# Estimates from a network trained on simulations

Formula; Functional; Remark; Electron barrier [eV]
Pm-3m LaMg(100) on Fddd InOF(100); ML-r2SCAN+rVV10 with HSE06 band edges; this method failed a lab check; -0.66
tetragonal TiAlN2 (001) [rock salt (100)]/rhombohedral YOF (0001); ML-r2SCAN+rVV10 with HSE06 band edges; this method failed a lab check; 0.83
I4/mmm Gd2BiO2(001) on I-42d CuBS2(103); ML-r2SCAN+rVV10 with HSE06 band edges; "this method failed a lab check; 4f levels left out"; 1.19
hexagonal Pt2B (0001)/orthorhombic ZnSiN2 (120); ML-r2SCAN+rVV10 with HSE06 band edges; this method failed a lab check; 2.76